Throughout this document, values are a machine-learned model's estimates of what the named functional would produce, not calculations or measurements. Some random noise has been added.

The surrogate HSE06 result for the association energy (neutral defects, energy cost of separating the pair) of interstitial C next to interstitial H in monoclinic ZrO2 (P21/c) is 3.08 eV.
What does surrogate HSE06 give for the binding energy of the complex for neutral defects (isolated defects minus complex) of Hf incorporated on the W sublattice adjacent to O incorporated on the S sublattice in 2H-tungsten disulfide? about 0.79 eV.
The surrogate HSE06 number for the binding energy (positive if they attract) (between neutral defects) of a Mn–vacancy defect pair (Mn_Sn–Va_Sn) in rutile stannic oxide (P4_2/mnm) is 2.2 eV.
The pairing energy (neutral pair from neutral constituents, isolated defects minus complex) that surrogate HSE06 assigns to Li on Ge's site next to Nb on Ge's site in alpha-quartz GeO2 (P3121) is 4.7 eV.
Modelling the Au-Co pair (Au(i)–Co(i)) in rutile GeO2 with surrogate HSE06, one finds that the binding energy (positive if they attract) (between neutral defects) is about 1.36 eV.
Method: surrogate HSE06; property: Eb (> 0 is attractive) for neutral defects; structure: a B–Mn defect pair (B_{i}–Mn_{i}) in zircon (ZrSiO4); value: about 0.72 eV.
Evaluating the binding energy (positive if they attract) (between neutral defects) for a nearest-neighbor Sb_B–C_N pair in c-boron nitride with surrogate HSE06 gives 5.3 eV.
Note on Ba on Sn's site next to interstitial Ti in alpha-SnO (P4/nmm): E$_b$ (neutral defects, positive means attraction) with surrogate HSE06 is about 0.6 eV.
Modelling a Cr interstitial defect adjacent to a vanadium interstitial defect in rutile (TiO<sub>2</sub>) with surrogate HSE06, one finds that the binding energy (positive if they attract) (between neutral defects) is about -0.15 eV.
Estimated binding energy (positive if they attract) (between neutral defects) for interstitial vanadium next to a N atom occupying a S lattice site in zinc-blende ZnS (surrogate HSE06): 4.17 eV.
Property: binding energy (neutral defects, positive means attraction); system: Sb on O's site next to interstitial H in cubic Y2O3 (Ia-3); surrogate HSE06 value: 3.3 eV.
For a vanadium-on-zinc substitution complexed with ruthenium in an interstitial position in O1 Zn1, the surrogate HSE06 complex binding energy (positive means attraction) for neutral pair from neutral constituents is 2.1 eV.
The predicted binding energy (positive if they attract) (between neutral defects) for interstitial sulfur neighboring selenium replacing oxygen in hexagonal lanthanum sesquioxide, using surrogate HSE06, is 0.24 eV.
Checked the surrogate HSE06 binding energy (positive if they attract) (between neutral defects) for a Br–Li defect pair (Br(O)–Li(i)) in alpha-quartz silicon dioxide (P3_221, trigonal) and got -0.51 eV.
The entry for the Si_Sr-Sb_O complex in tetragonal TiSrO₃ (I4/mcm) records the surrogate HSE06 complex binding energy (neutral pair from neutral constituents, positive means attraction) as 4.4 eV.
In surrogate HSE06, the pairing energy (energy released on pairing) for neutral defects associated with a V$_{O}$-C$_{O}$ pair in ceria (CeO$_{2}$) (Fm$\bar{3}$m) is 2.0 eV.
Surrogate HSE06 puts the E_bind (positive = bound) for neutral defects for a Be substitutional on In complexed with an In vacancy in bixbyite diindium trioxide at 1.30 eV.
